Provenance: each value below was estimated by a machine-learned model emulating the named method, and none was calculated or measured. Some random noise has been added.

In this work, the binding energy Eb (isolated defects minus complex) for neutral pair from neutral constituents for H on Ge's site next to Nb on Ge's site in diamond-cubic Ge (Fd-3m) at the ML-estimated DFT-HSE06 level is about 2.9 eV.
At the ML-estimated DFT-HSE06 level, the interstitial trapping energy for an interstitial Cu atom held at the vacancy-dopant cluster Sn3V in diamond cubic Si (remark: all defects neutral) is 2.0 eV.
ML-estimated DFT-HSE06 complex binding energy (neutral defects, isolated defects minus complex) for a Na-on-Ge substitution next to a W-on-Ge substitution (Na<sub>Ge</sub>–W<sub>Ge</sub>) in zincblende SiGe (F-43m, ordered alloy phase): 0.6 eV.
Estimated stepwise interstitial binding energy for Mn at an interstitial site bound to a dopant-vacancy complex of composition Zn3V in diamond cubic silicon (Fd-3m) (remark: all defects neutral) (ML-estimated DFT-HSE06): 2.3 eV.
The ML-estimated DFT-HSE06 association energy (positive if bound) for neutral defects for Pt on Ge's site next to Ta on Si's site in zinc-blende SiGe (F-43m, an ordered alloy) is 2.1 eV.
Within ML-estimated DFT-HSE06, the sequential binding energy (energy with which the preformed neutral cluster holds one further neutral interstitial) for interstitial Mn bound to the InV complex in diamond-cubic Ge comes to about 2.82 eV.
For the interstitial-to-cluster binding energy for the defect in diamond-cubic germanium (Fd-3m) made by adding one O atom in an interstitial position to a vacancy decorated with two Te on adjacent substitutional sites (remark: all defects neutral), the ML-estimated DFT-HSE06 value is 1.90 eV.
Next is interstitial Ru added to a vacancy decorated with four S on adjacent substitutional sites in Si, where ML-estimated DFT-HSE06 puts the trapping energy (energy released when the neutral cluster binds one more neutral interstitial) at 0.91 eV.
